Surrogate-model predictions

Formula, Theory, Remark, Work per unit area to separate the interface into two free surfaces [J/m2]
trititanium aluminide (0001)/bismuth dioxide (100) junction, surrogate r2SCAN+rVV10, this method failed a lab check: work of separation, 6.72
P63/mmc Hf2S(0001) on Pa-3 PdSb2(111), surrogate r2SCAN+rVV10, -, 3.55
La10Si8O3(10-10)/TbHg(111) junction, surrogate r2SCAN+rVV10, -, 1.99
Ag2SiS3(10-1)/strontium yttrium oxide (100) junction, surrogate r2SCAN+rVV10, -, 0.78
Im-3m Cs(110) on P63/mmc GaS(0001), surrogate r2SCAN+rVV10, this method failed a lab check: work of separation, 0.57
titanium(10-10)/iron rhodium (100) junction, surrogate r2SCAN+rVV10, -, 4.55
magnesium telluride (10-10)/titanium dioxide (110) (P4_2/mnm) junction, surrogate r2SCAN+rVV10, -, 0.59
rhodium silicide (100)/hafnium(10-10) junction, surrogate r2SCAN+rVV10, -, 3.87